Machine-learning estimates, not calculations

wurtzite ZnO, As on Zn's site next to N on O's site
functional: estimated HSE06
remark: shallow levels aren't counted
transition level above valence band (+1/0): 2.18 eV

monoclinic ZrO2, Te on the O site beside Sc at a Zr site
functional: estimated HSE06
remark: shallow levels aren't counted
position of the +5/+3 level above the VBM: 0.87 eV